ML-hybrid DFT (HSE06) gives Cs2CdI4 (Pnma, #62) an estimated band-gap energy of 3.89 eV. ML-hybrid DFT (HSE06) gives HfPd4Si2 (P42/mnm, #136) an estimated band-gap energy of 0.00 eV. ML-hybrid DFT (HSE06) gives C7H7ClO2S (P-1, #2) an estimated band-gap energy of 4.52 eV. ML-hybrid DFT (HSE06) gives Hf6O13 (C2/m, #12) an estimated band-gap energy of 4.94 eV. ML-hybrid DFT (HSE06) predicts that Y6GeTe5 (C2/m, #12) has an estimated band-gap energy of 0.00 eV. ML-hybrid DFT (HSE06) gives K4AmF10 (P1) an estimated band-gap energy of 2.59 eV. ML-hybrid DFT (HSE06) predicts that C12H13N5O5 (P21, #4) has an estimated band-gap energy of 3.44 eV. ML-HSE06+D3 predicts that CsCOF3 (P21/c, #14) has an estimated band-gap energy of 8.56 eV. ML-hybrid DFT (HSE06) gives SrTi2RhO6 (P21/c) an estimated band-gap energy of 2.10 eV. ML-hybrid DFT (HSE06) predicts that NaLaV2O7 (Cmc21, #36) has an estimated band-gap energy of 4.33 eV. ML-hybrid DFT (HSE06) gives AtO(Se2O7)(SeO4) (P-1, #2) an estimated band-gap energy of 1.66 eV. ML-DD-r2SCANH with spin-orbit coupling predicts that MgCd3Se4 (P-43m, #215) has an estimated band-gap energy of 2.42 eV. ML-HSE06+D3 gives Y12Al11SbS36 (Pm) an estimated band-gap energy of 2.51 eV. ML-hybrid DFT (HSE06) gives Pd2Ni2BiSb (Pm, #6) an estimated band-gap energy of 0.00 eV. ML-hybrid DFT (HSE06) gives AgAuBr4 (C2/c, #15) an estimated band-gap energy of 1.51 eV. ML-hybrid DFT (HSE06) predicts that Sn2H14C8Br2Cl2O5 (I4) has an estimated band-gap energy of 4.73 eV. ML-hybrid DFT (HSE06) gives SrInCl3 (P21/m) an estimated band-gap energy of 3.95 eV. ML-hybrid DFT (HSE06) predicts that RbVO(P2O7) (P21/c) has an estimated band-gap energy of 3.38 eV. ML-hybrid DFT (HSE06) predicts that Ge9N10 (P63/m, #176) has an estimated band-gap energy of 2.96 eV. ML-hybrid DFT (HSE06) gives Li2GeYCl8 (P2/m) an estimated band-gap energy of 1.82 eV. ML-G0W0 with spin-orbit coupling predicts that C3H11NO7P2Zn (P-1) has an estimated band-gap energy of 8.57 eV. ML-hybrid DFT (HSE06) predicts that K4Tl4Pb4BrCl15 (C2/m, #12) has an estimated band-gap energy of 3.79 eV. ML-hybrid DFT (HSE06) predicts that Bi2CdS4 (Cm, #8) has an estimated band-gap energy of 1.61 eV. ML-evGW0 predicts that Cd2ZnSe3 (Cc) has an estimated band-gap energy of 2.11 eV. ML-hybrid DFT (HSE06) gives Dy4MgS7 (C2/m) (remark: 4f levels left out) an estimated band-gap energy of 1.53 eV. ML-hybrid DFT (HSE06) predicts that Ag2Cu3Ge4O12 (P-1) has an estimated band-gap energy of 2.89 eV. ML-hybrid DFT (HSE06) gives ZrTi2V6S9 (C2/m, #12) an estimated band-gap energy of 0.73 eV. ML-GW (G0W0 from r2SCAN) predicts that Bi(CO3)F (R-3c, #167) has an estimated band-gap energy of 5.53 eV. ML-hybrid DFT (HSE06) predicts that CsAg2AlF6 (R-3, #148) has an estimated band-gap energy of 4.57 eV. ML-hybrid DFT (HSE06) gives Al2Ga4Pb4O17 (Cmcm) an estimated band-gap energy of 1.95 eV. ML-evGW0 gives SrMgZnAs2 (P3m1, #156) an estimated band-gap energy of 1.75 eV. ML-hybrid DFT (HSE06) predicts that SrMn2O3 (Immm) has an estimated band-gap energy of 2.70 eV.